Estimated by a model fitted to DFT

Fd-3m Si (110) on a Pbcn CaNb2O6 (100) substrate by estimated r2SCAN+rVV10 → work of separation W_sep 0.48 J m-2
I4/m Nb5Te4(110) on I4/mmm In(101) by estimated r2SCAN+rVV10 → work of separation W_sep 0.72 J m-2
Im-3m Nb (100) on a P-6m2 WN (10-10) substrate by estimated r2SCAN+rVV10 → work of separation W_sep 3.83 J m-2
I4_1/amd Mg2NF (001) on a P6_3/mmc YCuO2 (11-20) substrate by estimated r2SCAN+rVV10 → work of separation W_sep 1.4 J m-2
P-3m1 Sb2Te (0001) on a Pnma Ni2Ge (100) substrate by estimated r2SCAN+rVV10 → work of separation W_sep 1.24 J m-2
I-42d ZnGeP2 (110) on an I4/m Ga2Te5 (101) substrate by estimated r2SCAN+rVV10 → work of separation W_sep 1.04 J m-2
P63/mmc Zn(0001) on I-42d CuGaS2(103) by estimated r2SCAN+rVV10 (remark: this method failed a lab check: work of separation) → work of separation W_sep 0.92 J m-2
R-3m Ti8C5 (0001) on a Fm-3m Tl2PtCl6 (111) substrate by estimated r2SCAN+rVV10 (remark: this method failed a lab check: work of separation) → work of separation W_sep 2.95 J m-2